Compound	Space group	Functional	ħω_p [eV]
Ga2Sr2Ba	P4/mnc	ML-r2SCAN+rVV10	1.99